Machine-learning estimates for materials that may not exist:

La₁₅NiIr₄Ru₆ (Cm) by ML-r2SCAN meta-GGA → imaginary permittivity ε″ at 633 nm 22
Fe8RhS8 (Fmmm) by ML-r2SCAN meta-GGA → imaginary permittivity ε″ at 633 nm 18
Sr₂Cu₃Si₂ (C2/m) by ML-r2SCAN meta-GGA → imaginary permittivity ε″ at 633 nm 14
MgAl₄Ag₃ (I4/m) by ML-r2SCAN meta-GGA → imaginary permittivity ε″ at 633 nm 28
PrW₄Mo₅ (P4/mmm) by ML-r2SCAN meta-GGA → imaginary permittivity ε″ at 633 nm 30
Sc₄ZnAgB₆N₆ (Pbam) by ML-r2SCAN meta-GGA → imaginary permittivity ε″ at 633 nm 7
Lu₃BrZn₂ (Cmmm) by ML-r2SCAN meta-GGA → imaginary permittivity ε″ at 633 nm 17
Zn5In3Ge4Au (R-3m) by ML-r2SCAN+rVV10 → imaginary permittivity ε″ at 633 nm 32
Hf₆TaNi₂RhSe₅ (P2₁/m) by ML-r2SCAN meta-GGA → imaginary permittivity ε″ at 633 nm 13
GaZrCuZn (Immm) by ML-r2SCAN meta-GGA → imaginary permittivity ε″ at 633 nm 19
Te₁₂Os₇RuSe₄ (Pmmn) by ML-r2SCAN+rVV10 → imaginary permittivity ε″ at 633 nm 14
Rh₂PdGa₃Sn₄ (P4̄m2) by ML-r2SCAN meta-GGA → imaginary permittivity ε″ at 633 nm 19
Ca₃Zn₉Si₂ (Immm) by ML-r2SCAN meta-GGA → imaginary permittivity ε″ at 633 nm 23
NiTe₂Se₂ (C2/m) by ML-r2SCAN+rVV10 → imaginary permittivity ε″ at 633 nm 18
CaMg15ScIn6Ag (R3) by ML-r2SCAN meta-GGA → imaginary permittivity ε″ at 633 nm 25
Ti₃Al₄Ru (R3̄m) by ML-r2SCAN meta-GGA → imaginary permittivity ε″ at 633 nm 21
Mg₇Sc₁₄Zn₂Ni₁₀Pd₁₄ (P6̄m2) by ML-r2SCAN meta-GGA → imaginary permittivity ε″ at 633 nm 17
ErSc4Mn4As7 (Immm) by ML-r2SCAN meta-GGA → imaginary permittivity ε″ at 633 nm 13
Sc₁₁Ga₂W₃S₉N₃ (I4₁22) by ML-r2SCAN meta-GGA → imaginary permittivity ε″ at 633 nm 11
Mg₃TaNi₄ (P4/mmm) by ML-r2SCAN meta-GGA → imaginary permittivity ε″ at 633 nm 14
TaTi₆Cu₄RuAu₃ (P6̄2m) by ML-r2SCAN meta-GGA → imaginary permittivity ε″ at 633 nm 24
CaRh2Ga (R-3m) by ML-r2SCAN meta-GGA → imaginary permittivity ε″ at 633 nm 20
TiTaSe (P4/nmm) by ML-r2SCAN+rVV10 → imaginary permittivity ε″ at 633 nm 14
Sr₄Au₃Zn (Pmm2) by ML-r2SCAN meta-GGA → imaginary permittivity ε″ at 633 nm 7
TiNb2S6 (C2/m) by ML-r2SCAN+rVV10 → imaginary permittivity ε″ at 633 nm 9
Sr₂YAl₇ (P4mm) by ML-r2SCAN meta-GGA → imaginary permittivity ε″ at 633 nm 30
Ti₆AlRh₅ (Immm) by ML-r2SCAN meta-GGA → imaginary permittivity ε″ at 633 nm 18
HfZr₅C₆ (C2/m) by ML-r2SCAN meta-GGA → imaginary permittivity ε″ at 633 nm 15
Ce₂Ga₂Te (R3̄m) by ML-r2SCAN+rVV10 → imaginary permittivity ε″ at 633 nm 14
Ho₂PtGa₆Si₄ (R3̄m) by ML-r2SCAN meta-GGA → imaginary permittivity ε″ at 633 nm 26
Hf₆Sn₄Sb₃As₅O (P4/mmm) by ML-r2SCAN meta-GGA → imaginary permittivity ε″ at 633 nm 23
CoBeAl3 (Cmcm) by ML-r2SCAN meta-GGA → imaginary permittivity ε″ at 633 nm 26